Please note that all values here are machine-learned estimates of the indicated method's results, not actual calculations or measurements. Some random noise has been added.

Property: binding energy (positive if they attract) (between neutral defects); system: an interstitial Cu atom paired with a Nb-for-Ti substitution in rutile (titanium dioxide); estimated hybrid DFT (HSE06) value: 0.4 eV.
Result for Ti-ended Mn5Si3-structured pentatitanium trisilicide (10-11) covered first with C impurities at 4.1e14 cm⁻² and then with zinc(0001) (remark: this method has passed no lab check, and failed one on pairs that react), estimated r2SCAN+rVV10 level, relaxed work of separation (impurity left on the energetically preferred surface): 1.9 J/m^2.
Question: For an interstitial F atom at the interface of strontium on SiGe(100) (remark: an idealized interface), what is the segregation energy (minimum dopant energy over interface sites minus its energy within the semiconductor) in estimated DFT (r2SCAN)? Answer: -3.7 eV.
What does estimated DFT (r2SCAN) give for the interfacial segregation energy of a substitutional Mg atom at the interface of palladium on silicon(110) (remark: an idealized interface)? about -3.0 eV.
Estimated hybrid DFT (HSE06) binding energy (positive if they attract) (between neutral defects) for Ga on Ge's site next to Pt on Ge's site in diamond-cubic Ge (Fd-3m): 0.1 eV.
For the S<sub>O</sub>–Co<sub>Ge</sub> center in rutile GeO<sub>2</sub> (P4<sub>2</sub>/mnm, No. 136), the pairing energy (neutral pair from neutral constituents, > 0 is attractive) expected from estimated hybrid DFT (HSE06) is 1.6 eV.
The Eb (neutral pair from neutral constituents, positive means attraction) for a Ta_Y-Hf_Y pair in cubic Y2O3, according to estimated hybrid DFT (HSE06), is -0.4 eV.
The relaxed separation work that estimated r2SCAN+rVV10 assigns to the iridium(111)/Al-ended 312 MAX-structured titanium aluminum carbide 312 (0001) interface after the addition of 1.4e15 atoms/cm² of C (remark: this method has passed no lab check, and failed one on pairs that react) is about 1.7 J/m^2.
Result for an As dopant on a Si site complexed with an Ag dopant on a Si site in zinc-blende Si0.5Ge0.5 (an ordered alloy), estimated hybrid DFT (HSE06) level, binding energy (neutral pair from neutral constituents, energy cost of separating the pair): 1.2 eV.
For a pair made of a molybdenum substitutional and a gallium substitutional (MoGe–GaGe) in α-germanium, the binding energy (positive if they attract) (between neutral defects) expected from estimated hybrid DFT (HSE06) is about 0.02 eV.
